Machine-learning estimates.

Ba2Bi2Ca2S (I4/mmm, no. 139) by ML-r²SCAN+rVV10 shifted to the HSE06 gap -> birefringence (λ = 589 nm) 0.3
K2O10Sc2Si3 (Fdd2, no. 43) by ML-r²SCAN shifted to the HSE06 gap -> birefringence (λ = 589 nm) 0.023
C20H14ClNO4 (P-1, no. 2) by ML-r²SCAN+rVV10 shifted to the HSE06 gap -> birefringence (λ = 589 nm) 0.6
CoK3O6Sc2 (P2_1, no. 4) by ML-r²SCAN shifted to the HSE06 gap -> birefringence (λ = 589 nm) 0.15
Mn2O8SnSr2 (C2/m, no. 12) by ML-r²SCAN+U shifted to the HSE06 gap -> birefringence (λ = 589 nm) 0.18
ZnPtO3 (Pnma) by ML-r²SCAN shifted to the HSE06 gap -> birefringence (λ = 589 nm) 0.11
F10Mg3Rb4 (Cmce, no. 64) by ML-r²SCAN shifted to the HSE06 gap -> birefringence (λ = 589 nm) 0.0019
PoSr2Te (P4/nmm, no. 129) by ML-r²SCAN shifted to the HSE06 gap -> birefringence (λ = 589 nm) 0.004
Cs2O9P2U (Pmmn, no. 59) by ML-r²SCAN shifted to the HSE06 gap -> birefringence (λ = 589 nm) 0.05
AuLiO4Ti (Imma, no. 74) by ML-r²SCAN shifted to the HSE06 gap -> birefringence (λ = 589 nm) 0.3
CsSi (P1) by ML-r²SCAN shifted to the HSE06 gap -> birefringence (λ = 589 nm) 0.24
Bi4CoMg2Na5O18Sb2 (C2/c, no. 15) by ML-r²SCAN+U shifted to the HSE06 gap -> birefringence (λ = 589 nm) 0.24
C4H10Cl3N2O2U (P-1, no. 2) by ML-r²SCAN+rVV10 shifted to the HSE06 gap -> birefringence (λ = 589 nm) 0.12
BaAg2TiTe3S (P1) by ML-r²SCAN+rVV10 shifted to the HSE06 gap -> birefringence (λ = 589 nm) 0.6
BaCu2O10Y4Zn (Pmc2_1, no. 26) by ML-r²SCAN shifted to the HSE06 gap -> birefringence (λ = 589 nm) 0.08
C32H28ZnO14ZrS4 (C2/m, no. 12) by ML-r²SCAN+rVV10 shifted to the HSE06 gap -> birefringence (λ = 589 nm) 0.4